Output of a DFT surrogate.

Calculations on the (01$\bar{1}$8) Ca$_{6}$Mg$_{7}$ surface (R$\bar{3}$m) with ML-r2SCAN yield a work function φ of 3.08 eV. Calculations on OSeSr$_{2}$ (I2$_{1}$2$_{1}$2$_{1}$) with ML-HSE06 yield a clamped-ion dielectric permittivity ε(∞) of 4.09.